# Approximate values from a learned model for known or invented materials (not first-principles results)

Calculations on glassy Si0.83Ca0.09B0.08O0.25N1.08 with ML-r2SCAN+rVV10 (remark: a learned potential made the glass) yield a mean bond length of 1.814 Å.

With ML-r2SCAN+rVV10, we obtain for glassy Ta2O5-Y2O3 (molar ratio 90:10) (remark: a learned potential made the glass) a mean bond length of 2.001 Å.

With ML-r2SCAN+rVV10, we obtain for glassy Se51As23S15Ge11 (remark: a learned potential made the glass) a mean bond length of 2.373 Å.

With ML-r2SCAN+rVV10, we obtain for glassy Se62As21S12Hf5 (remark: a learned potential made the glass) a mean bond length of 2.400 Å.

Calculations on glassy Nb2O5-La2O3-TiO2 (molar ratio 53.3:37.1:9.5) with ML-r2SCAN+rVV10 (remark: a learned potential made the glass) yield a mean bond length of 2.219 Å.

Calculations on glassy TiO2-Y2O3 (molar ratio 85.7:14.3) with ML-r2SCAN+rVV10 (remark: a learned potential made the glass) yield a mean bond length of 2.056 Å.

Calculations on glassy SiO2-Al2O3-P2O5 (molar ratio 74.2:22.6:3.1) with ML-r2SCAN+rVV10 (remark: a learned potential made the glass) yield a mean bond length of 1.670 Å.

With ML-r2SCAN, we obtain for melt-quenched amorphous Mo55Al34C11 (remark: a learned potential made the glass) a mean bond length of 2.757 Å.